monoclinic Sc6C2NS2 (#12) by ML-r2SCAN meta-GGA → Drude plasma frequency calculated with r2SCAN 2.6 eV
Sc12Fe6Zn (Im-3) by ML-r2SCAN meta-GGA → bare plasma frequency ωpl 1.7 eV
orthorhombic NiNb3C4 (#65) by ML-r2SCAN meta-GGA → Drude plasma frequency calculated with r2SCAN 3.8 eV
tetragonal Ba5Pt2Ge (#140) by ML-r2SCAN meta-GGA → bare plasma frequency ωpl 1.7 eV
cubic V6IrPt (#200) by ML-r2SCAN meta-GGA → bare plasma frequency ωpl 3.2 eV
tetragonal Sr2La4VNi9Pt15 (#123) by ML-r2SCAN meta-GGA → bare plasma frequency ωpl 2.9 eV
monoclinic Mn2CuNi9Rh3 (#11) by ML-r2SCAN meta-GGA → bare plasma frequency ωpl 3.6 eV
SrFe2Mg9 (P6/mmm) by ML-r2SCAN meta-GGA → bare plasma frequency ωpl 3.0 eV
tetragonal ErCo2Ge2 (#139) by ML-r2SCAN meta-GGA → bare plasma frequency ωpl 3.5 eV
tetragonal Ir6Ag2RhP (#123) by ML-r2SCAN meta-GGA → bare plasma frequency ωpl 5.1 eV
tetragonal SrMoPdN2 (#123) by ML-r2SCAN meta-GGA → bare plasma frequency ωpl 3.8 eV
Y8BTe4S3 (P-4m2) by ML-r2SCAN+rVV10 → bare plasma frequency ωpl 2.9 eV
trigonal CaSc2Co9Si10 (#156) by ML-r2SCAN meta-GGA → bare plasma frequency ωpl 2.9 eV
monoclinic MoCo5Zr4 (#8) by ML-r2SCAN meta-GGA → bare plasma frequency ωpl 2.0 eV
Ca2DyPd3 (Cmmm) by ML-r2SCAN meta-GGA → bare plasma frequency ωpl 5.0 eV
tetragonal InMo2Cr (#99) by ML-r2SCAN meta-GGA → bare plasma frequency ωpl 3.0 eV
orthorhombic YSc2ZrN4 (#65) by ML-r2SCAN meta-GGA → bare plasma frequency ωpl 5.0 eV
monoclinic AgTi3Te6 (#6) by ML-r2SCAN+rVV10 → bare plasma frequency ωpl 1.7 eV
tetragonal RuIr2Zn (#123) by ML-r2SCAN meta-GGA → bare plasma frequency ωpl 6.7 eV
monoclinic ScPtTe4 (#10) by ML-r2SCAN+rVV10 → bare plasma frequency ωpl 3.2 eV
triclinic GaHf2O4 (#2) by ML-r2SCAN meta-GGA → bare plasma frequency ωpl 3.1 eV
Sc6BiP2Te3 (C2/m) by ML-r2SCAN meta-GGA → bare plasma frequency ωpl 2.7 eV
orthorhombic Nb2CrCu4Si3Pt2 (#71) by ML-r2SCAN meta-GGA → bare plasma frequency ωpl 2.3 eV
orthorhombic Ta2SiAl (#63) by ML-r2SCAN meta-GGA → bare plasma frequency ωpl 3.9 eV
Sr12Ti2CuPd8Pt3 (P-6m2) by ML-r2SCAN meta-GGA → bare plasma frequency ωpl 2.1 eV
orthorhombic PrSi (#62) by ML-r2SCAN meta-GGA → bare plasma frequency ωpl 3.2 eV
orthorhombic Hf6Zn9Ga3Ni4Sn2 (#25) by ML-r2SCAN meta-GGA → bare plasma frequency ωpl 2.9 eV
tetragonal FeRh2Cu (#123) by ML-r2SCAN meta-GGA → bare plasma frequency ωpl 5.4 eV
Sr5Ru14Si10 (Fmmm) by ML-r2SCAN, from the Fermi surface → directionally averaged Drude plasma energy 2.4 eV
monoclinic BiSn4Se7 (#8) by ML-r2SCAN+rVV10 → bare plasma frequency ωpl 1.9 eV
LaIrAs (P63/mmc) by ML-r2SCAN meta-GGA → bare plasma frequency ωpl 4.3 eV
tetragonal Sc8Mn2CoCu6Ni2 (#127) by ML-r2SCAN meta-GGA → bare plasma frequency ωpl 3.1 eV